Values estimated by a neural network:

Formula, Theory, Unrelaxed work of separation [J/m²]
Mo(111)/monolayer Bi2Te3 junction, ML-r2SCAN+rVV10, 2.90
Cr(110)/monolayer WS2 junction, ML-r2SCAN+rVV10, 1.73
ZrSiTe/monolayer SnS junction, ML-r2SCAN+rVV10, 0.33
Pd(110)/monolayer ZrS2 junction, ML-r2SCAN+rVV10, 1.80
Ni(100)/monolayer ZrNCl junction, ML-r2SCAN+rVV10, 0.54
NbN(100)/monolayer ZrS2 junction, ML-r2SCAN+rVV10, 1.72
NiAl(110)/monolayer arsenene junction, ML-r2SCAN+rVV10, 1.11
Sn(101)/monolayer MoSi2N4 junction, ML-r2SCAN+rVV10, 0.29
VTe2/monolayer α-In2Se3 (octahedral In down) junction, ML-r2SCAN+rVV10, 0.26
monolayer arsenene on VTe2, ML-r2SCAN+rVV10, 0.26
PtTe/monolayer PtTe2 junction, ML-r2SCAN+rVV10, 0.45
Mg(10-10)/monolayer SnS2 junction, ML-r2SCAN+rVV10, 7.20
monolayer PtTe2 on RuAl(110), ML-r2SCAN+rVV10, 1.86
Ca2N/monolayer WSi2N4 junction, ML-r2SCAN+rVV10, 0.77
monolayer WS2 on Ti2CCl2, ML-r2SCAN+rVV10, 0.30
WSi2(110)/monolayer GeSe junction, ML-r2SCAN+rVV10, 1.59